Surrogate-model predictions

We ran ML-estimated r²SCAN+rVV10 on Al(001) on CaTiO3(001) (orthorhombic perovskite structure) (remark: this method failed a lab check: a work of adhesion's change between two substrates) and found that its work of separation is 1.1 J/m². We ran ML-estimated r²SCAN+rVV10 on a tetragonal FeNi (100)/D03 LaMg3 (111) stack and found that its work of separation is 3.1 J/m².